Machine-learning estimates, not calculations

estimated HSE06 predicts that a strontium atom occupying a gallium site paired with an extra, interstitial manganese atom in zinc-blende GaAs has a binding energy of the +1 complex of 0.91 eV.
ML-HSE06 predicts that substitutional W on the Si site directly beside N at a site normally held by O in orthorhombic Si2N2O has a binding energy (positive if they attract) (N_O(-1) + W_Si(-1) → N_O–W_Si(-2)) of -0.49 eV.
ML-HSE06 predicts that a F atom occupying an O site paired with Sc replacing a Ga atom in beta-Ga2O3 (C2/m) has a binding energy when E_F lies at the host's own trapped hole's level of 0.08 eV.
estimated HSE06 gives the Cr interstitial immediately neighbouring substitutional C on the Al site in alpha-Al2O3 (R-3c) a binding energy (positive if they attract) (between neutral defects) of 3.75 eV.
ML-estimated HSE06 predicts that Te on Si's site next to Te on Si's site in 3C-SiC (F-43m) has an energy lowering upon pairing, Te_Si(+2) + Te_Si(+2) + e⁻ → Te_Si–Te_Si(+3) of -1.29 eV.
surrogate HSE06 predicts that the Cl_i-Ni_i pair in 2H-WSe2 has a stabilization energy of the pair in Cl_i(-1) + Ni_i(0) → Cl_i–Ni_i(-1) of 0.36 eV.
surrogate HSE06 gives Br at a site normally held by As with O on the As sublattice as its nearest neighbour in zinc-blende BAs a binding energy (positive if they attract) (Br_As(0) + O_As(-1) → Br_As–O_As(-1)) of 0.83 eV.
estimated HSE06 predicts that a single Cr interstitial immediately neighbouring F occupying one O site in rutile SnO2 has a binding energy (positive if they attract) (F_O(+1) + Cr_i(+3) → F_O–Cr_i(+4)) of -1.07 eV.
ML-predicted HSE06 predicts that substitutional Hf on the Ge site and As occupying one Ge site on neighbouring sites in germanium has a defect-pair binding energy for As_Ge(+1) + Hf_Ge(0) → As_Ge–Hf_Ge(+1) of 0.31 eV.
ML-estimated HSE06 predicts that a Be atom at an interstitial site beside a Ga_Si substitution in SiGe, ordered as zinc blende (the real alloy is random) has an energy lowering upon pairing, Ga_Si(-1) + Be_i(+2) → Ga_Si–Be_i(+1) of 0.89 eV.
ML-HSE06 predicts that Ta on Al's site next to interstitial H in wurtzite AlN (P63mc) has a fixed-charge binding energy (q = +3) of -0.96 eV.
ML-estimated HSE06 predicts that interstitial Co beside Mg substituting for Hf in HfZrO4 (Pc) (an ordered alloy) has a reaction energy gain for Mg_Hf(0) + Co_i(+3) → Mg_Hf–Co_i(+3) of 1.75 eV.
estimated HSE06 gives the C_O-Nb_Ti pair in rutile TiO2 a binding energy of the pair in charge state +7 of -0.09 eV.
ML-HSE06 predicts that I substituting for O paired with Si substituting for Cu in Cu2O (Pn-3m) has a binding energy (positive if they attract) (I_O(+1) + Si_Cu(+1) → I_O–Si_Cu(+2)) of -0.51 eV.
ML-HSE06 predicts that Cl on N's site next to Sb on B's site in h-BN (P63/mmc) has a binding energy for all-neutral constituents of 3.17 eV.
ML-HSE06 gives the Nb_Sn substitutional defect immediately neighbouring N at an interstitial site in alpha-SnO a binding energy evaluated at the valence band's top of 0.18 eV.
ML-HSE06 gives one As atom in place of a host In atom as a nearest neighbour of Ag on the Zn sublattice in crystalline InGaZnO4, with Ga and Zn ordered in rows a binding energy when E_F lies at the valence band's top of -0.01 eV.
ML-predicted HSE06 predicts that the Ag_Al-Be_i pair in rhombohedral LaAlO3 has a E_B (neutral) of 8.25 eV.
estimated HSE06 gives the nearest-neighbour pair of a single Y atom replacing Hf and W at a site normally held by Hf in o-HfO2 (Pca21) a binding energy (positive if they attract) (W_Hf(-4) + Y_Hf(-1) → W_Hf–Y_Hf(-5)) of -0.35 eV.
ML-predicted HSE06 predicts that a single Ba atom replacing In as a nearest neighbour of a vacant In site in bixbyite In2O3 has an association energy for Ba_In(-1) + v_In(+1) → Ba_In–v_In(0) of 2.02 eV.
ML-estimated HSE06 predicts that Al on Si's site next to interstitial O in α-quartz SiO2 has an energy lowering upon pairing, Al_Si(+1) + O_i(+1) → Al_Si–O_i(+2) of 1.77 eV.
ML-predicted HSE06 predicts that the 1NN complex of Si at a site normally held by P with C at an interstitial site in zinc-blende InP has a binding energy (positive if they attract) (between neutral defects) of 1.63 eV.
ML-estimated HSE06 predicts that C at a site normally held by Ga as a nearest neighbour of Cl at a site normally held by N in wurtzite GaN (P63mc) has a binding energy (positive if they attract) (Fermi level at the conduction band's bottom) of 2.25 eV.
surrogate HSE06 predicts that the Sn_Zn substitutional defect and Nb occupying one Zn site side by side in wurtzite ZnO (P63mc) has a binding energy (positive if they attract) (Nb_Zn(+3) + Sn_Zn(+2) → Nb_Zn–Sn_Zn(+5)) of -2.17 eV.